ML-r2SCAN+rVV10 gives an As3Ge(1 1 0) slab [Pm-3m, No. 221] a work function φ of 4.6 eV.

ML-r²SCAN predicts that As6B3Ba4Sr [Im-3m, No. 229] has a ΔE_f of -0.9 eV atom⁻¹.

ML-r2SCAN and HSE06 gives KNbO4 [I4_1/amd, No. 141] an ε(0) of 7.

ML-r2SCAN+rVV10 gives C4H12ORe [C2/c, No. 15] a valence-band hole effective mass of 28 mₑ.

ML-r2SCAN+rVV10 gives CdZnS2 [P-4m2] an isotope-pure κ_ph at T = 300 K, averaged over directions (BTE, r2SCAN) of 14 W m-1 K-1.

ML-r²SCAN gives P4SbSe8 [F-43m, No. 216] a ħω_p of 2.0 eV.

ML-r²SCAN predicts that amorphous (SiO2)0.686(B2O3)0.101(P2O5)0.083(TiO2)0.13 (remark: a learned potential made the glass) has an ε_s of 4.6.

ML-HSE06 on a learned potential's paths gives O vacancy migration in CCaO3 [Pmmn, No. 59] (ion charge: -2, path: the easiest) a migration energy of 0.4 eV.

ML-r2SCAN+rVV10 gives Cu(111) (Fm-3m) on top of Zr3GeO8(101) (I-42m) (remark: this method failed a lab check) a work of interfacial separation of 1.2 J/m^2.

ML-r²SCAN gives the (201) surface of Sc6IrY5 [Cmmm] a work function φ of 3.2 eV.

ML-r²SCAN gives Cs2NaO18Sb3W3 [Ima2, No. 46] a valence-band hole effective mass of 5 mₑ.

ML-r2SCAN+rVV10 gives CdLi2S4Sn [C2/m, No. 12] a ΔE_f of -1.0 eV atom⁻¹.

ML-r2SCAN+rVV10 with HSE06 band edges gives Fm-3m LaH2(110) on I4/m Ga2Te5(100), fit 3 (remark: this method failed a lab check) an n-type barrier height of 0.5 eV.

ML-r2SCAN+rVV10 predicts that Au(001) in contact with Nb-terminated Nb2AlC(0001) (remark: this method failed a lab check) has a work of separation (WoS) of 4.3 J/m^2.

ML-r2SCAN+rVV10 with HSE06 band edges gives Fd-3m LaRh2(110) on F-43m BAs(111)B, fit 2 (remark: this method failed a lab check) an n-type barrier height of 1.4 eV.

ML-r²SCAN predicts that Al7H5LiMgO14 [R3m, No. 160] (remark: without LO-TO splitting) has a top zone-centre optical mode of 2720 cm-1.